Ba0.5Sr0.5Zr0.25Sn0.75O3/PbTiO3 heterojunction on a (001) SrTiO3 substrate | an ML model of a dielectric-dependent hybrid + SOC (remark: this method failed a lab check) | hole barrier from the first layer into the second: -1.76 eV
PdGe contact on Ga2AsP (001) | ML-r2SCAN meta-GGA | interface energy: 0.91 J/m²
amorphous silicon-antimony-tellurium-selenium (4 at.% Si, 51 at.% Sb, 12 at.% Te and 33 at.% Se) | ML-r2SCAN+rVV10 (remark: a learned potential made the glass) | Young's modulus: 22.0 GPa
ordered Sr1.5Ca1.5Zn4 (C2/m) | ML-r2SCAN meta-GGA (remark: without LO-TO splitting) | top optical phonon: 186 cm⁻¹
Mg3CdSe4 (P-43m), Li on Mg's site | an ML model of the study of a defect (r2SCAN+rVV10, against HSE06's band edges) (remark: further charges may be stable) | defect's formation energy in mid-gap, under the growth that favours it: 0.37 eV
LaLu2Si6N11 (P4bm) | ML-r2SCAN meta-GGA | electronic permittivity: 4.93
Ca4La2Mg3CN8 (Cm), (010) face, from the bulk band edges | ML-r2SCAN meta-GGA | ionization potential: 3.09 eV
lead monoxide (Pbcm), C substituting for O (C(O)), defect formation energy minimized over growth conditions | ML-r2SCAN+rVV10 with HSE06 band edges (remark: further charges may be stable) | formation energy with Fermi level in mid gap: 3.58 eV
YSi (111) (CrB type) with an Ag (001) overlayer | ML-r2SCAN+rVV10 (remark: this method failed a lab check) | work of separation: 1.89 J/m²
Al4SiO8 (C2/m), C on Si's site, in the growth that favours it most | ML-r2SCAN with HSE06 band edges (remark: further charges may be stable) | formation energy with Fermi level in mid gap: 4.20 eV
palladium monosilicide (P213), (100) face | ML-RPBE | adsorption energy of CO by RPBE: -0.29 eV
HfTiO4 on GaAs | ML-r2SCAN with hybrid band edges (remark: a learned potential made the glass; this method failed a lab check) | electron barrier: 1.09 eV
ZrFeSb2 (P4/nmm) | ML-r2SCAN meta-GGA | plasma frequency: 3.72 eV
CaY3Zr5Ag6N3O14 (P212121) | ML-r2SCAN meta-GGA | energy of formation: -2.47 eV per atom
Ba4Hg2AtI3O4 (Pm) | ML-HSE06 hybrid DFT | predicted band gap: 3.11 eV
CoW(PO4)2 (P21/m), Be substituting for Co (Be(Co)) | ML-HSE06 hybrid DFT (remark: further charges may be stable) | transition level above valence band (0/-1): 2.53 eV